{"formula": "RuCo₂Hf₃", "sg": "P4/mmm", "xc": "ML-r2SCAN meta-GGA", "bulk modulus [GPa]": 170}
{"formula": "Fe (110) bonded to Ti-terminated Ti₅Si₃ (101̄1)", "xc": "ML-r²SCAN+rVV10", "remark": "this method failed a lab check", "work of separation [J/m²]": 3.89}
{"formula": "WZnO₃F₂", "sg": "Cmcm", "case": "point defect Br_O", "xc": "ML-r²SCAN with HSE06 band edges", "remark": "further charges may be stable", "transition level above valence band (+1/0) [eV]": 3.86}
{"formula": "Ba₃SnO (100)/Cu₂CdGeTe₄ (001) stack", "xc": "ML-r²SCAN+rVV10 with HSE06 band edges", "remark": "this method failed a lab check", "electron barrier [eV]": 0.25}
{"formula": "CaBa₄Ge₂", "sg": "C2/c", "case": "(001) surface", "xc": "ML-r2SCAN meta-GGA", "work function [eV]": 2.26}
{"formula": "junction between K₀.₅Ag₀.₅TaO₃ and PbTi₀.₂₅Ge₀.₇₅O₃, strained to SrSnO₃ (001)", "xc": "an ML model of a dielectric-dependent hybrid with spin–orbit coupling", "remark": "this method failed a lab check", "hole barrier from the first layer into the second [eV]": -0.70}
{"formula": "PtIrZr₆", "sg": "I4/mmm", "xc": "ML-r2SCAN meta-GGA", "shear modulus [GPa]": 53}
{"formula": "LiZr6InSe16S4", "sg": "P-1", "case": "S vacancy", "xc": "ML-DD-RSH-CAM", "remark": "further charges may be stable", "transition level above valence band (0/-1) [eV]": 1.27}
{"formula": "HfIr₃ (110) on InAs (110)", "xc": "ML-r²SCAN+rVV10", "remark": "this method failed a lab check", "work of separation [J/m²]": 3.10}
{"formula": "Cs2GeSe3", "sg": "C2/m", "case": "Se on Cs's site, in the growth that favours it most", "xc": "ML-r²SCAN with HSE06 band edges", "remark": "further charges may be stable", "formation energy with Fermi level in mid gap [eV]": 1.13}
{"formula": "amorphous Al₂O₃ with an Ir₃Ag overlayer, interfacial oxygen 2 nm⁻²", "xc": "ML-r2SCAN meta-GGA", "remark": "a learned potential made the glass; this method failed a lab check", "effective work function [eV]": 5.08}
{"formula": "junction between β-Ga₂O₃ and β-Al₁.₂₅In₀.₅Ga₀.₂₅O₃, strained to β-Al₀.₂₅Ga₁.₇₅O₃ (2̄01)", "xc": "an ML model of a dielectric-dependent hybrid with spin–orbit coupling", "remark": "this method failed a lab check", "hole barrier from the first layer into the second [eV]": -0.13}
{"formula": "Al₂Pd₃", "sg": "Pnma", "case": "neutral point defect V_Pd, Pd-rich", "xc": "ML-r2SCAN meta-GGA", "defect formation energy [eV]": 1.70}
{"formula": "K2GeTeO6", "sg": "P21/c", "xc": "ML-r2SCAN meta-GGA", "energy of formation [eV per atom]": -1.58}
{"formula": "Mo₂Sb", "sg": "Cmcm", "case": "(021) surface", "xc": "ML-r2SCAN meta-GGA", "work function [eV]": 4.42}
{"formula": "Ba₂Cl₃F₁₃", "sg": "P1̄", "case": "(1̄11) surface", "xc": "ML-r2SCAN meta-GGA", "surface energy [J/m²]": 0.17}
{"formula": "Gd7LuMo6O30", "sg": "R-3", "xc": "ML-r²SCAN+U", "shear modulus [GPa]": 60}
{"formula": "BaGeO₂CN₂", "sg": "Cm", "xc": "ML-PBE0", "electronic permittivity": 2.91}
{"formula": "face-centered cubic Pd", "case": "silver dissolved at low concentration", "xc": "ML-r2SCAN meta-GGA", "heat of solution from its element [eV]": -0.01}
{"formula": "TcRaO₃", "sg": "P6₃/mmc", "xc": "ML-r2SCAN meta-GGA", "energy of formation [eV per atom]": -2.33}
{"formula": "PNO", "sg": "P212121", "xc": "ML-r²SCAN+D4", "estimated band gap [eV]": 6.01}
{"formula": "Mo₂₆Sc", "sg": "Im3̄m", "xc": "ML-r2SCAN meta-GGA", "estimated band gap [eV]": 0.00}
{"formula": "BCuCd₂Zn₂", "sg": "P4mm", "xc": "ML-r²SCAN+rVV10", "estimated band gap [eV]": 0.00}
{"formula": "Na₃SbO₃", "sg": "I4̄3m", "case": "point defect Te_Sb", "xc": "ML-HSE06 hybrid DFT", "remark": "further charges may be stable", "transition level above valence band (+1/0) [eV]": 2.90}
{"formula": "TbN (100)/Pb₂ZrTiO₆ (110) [perovskite (100)] heterojunction", "xc": "ML-r²SCAN+rVV10 with HSE06 band edges", "remark": "4f levels left out", "valence offset (film less substrate) [eV]": 1.41}
{"formula": "RaBa₁₄Si₇O₃₀", "sg": "P2/c", "xc": "ML-r2SCAN meta-GGA", "static permittivity": 17.9}
{"formula": "Ti2RhIr3P4", "sg": "P-4m2", "xc": "ML-r2SCAN meta-GGA", "shear modulus [GPa]": 66}
{"formula": "IrSn₂/diamond (111) interface", "xc": "ML-r²SCAN with HSE06 band edges", "remark": "this method failed a lab check", "electron barrier [eV]": 4.24}
{"formula": "W₃Ba₄S₇", "sg": "Fm3̄m", "case": "point defect N_S", "xc": "ML-DD-RSH-CAM", "remark": "further charges may be stable", "transition level above valence band (0/-1) [eV]": 0.94}
{"formula": "In₇Pt₄Sr₃", "sg": "Pbam", "case": "(111) surface", "xc": "ML-r2SCAN meta-GGA", "surface energy [J/m²]": 0.86}
{"formula": "WRh₃/Ge (110) interface", "xc": "ML-r2SCAN meta-GGA", "interface energy [J/m²]": 0.31}
{"formula": "MnSrSiO₅", "sg": "P6₃/mmc", "case": "(101̄2) surface", "xc": "ML-r²SCAN+U", "ionization potential [eV]": 6.15}